Values estimated by a neural network for materials that may not exist (not first-principles results):

With ML-r2SCAN meta-GGA, we obtain for the (111) Bi3MoPd5W surface in P1 a specific surface energy of 0.8 J m⁻².